Estimates, from a fitted model

compound | ML-estimated shear modulus G [gigapascals]
YbZnNi | 31
Ta₀.₄₈Ni₀.₅₂C | 140
Zr₀.₅Hf₀.₅N₀.₈₂ | 130
CuH₈CN₂ | 11
FeTeMoSe₂ | 24
Cu2Ga0.09Ge0.91Se3 [Imm2] | 22
DyTi2Cu4S4 | 50
ZrN0.1C0.9 | 170
pyrochlore samarium pyrogermanate | 110
CuCdInO₃ | 36
KNaZnF₄ | 21
MgTiN | 90
Mg₂SiMo₅ [I4/mcm, No. 140] | 80
Li4AlTe4 | 11
Mg4Cd3Ga2Si3S16 | 22
Zn₂Si₀.₄₄Sn₀.₅₅Bi₀.₀₁ | 35
Lu0.1Ag0.9CoO2.06 | 55
LiVBi₂S₆ | 17
B₂IrC | 130
Zn₀.₇₄Fe₀.₁₈Mg₀.₀₈Al₂O₃.₇₅S₀.₂₅ | 80
RbGdZnS3 | 20
Ni₂Al₄GeO₁₀ | 100
V₅Ge₄ | 90
NaZnCl₃ | 8
Si₀.₉Ga₀.₁ | 55
Cs₄Cd₃HF₁₁ | 18
GaBMo | 130
Na2Pb3 | 9
Hf₂Lu₂O₇ | 100
fluorine | 3.5
AgW₂SbO₉ | 42
Ti₃Si₀.₂₈Ge₀.₇₂C₂ | 130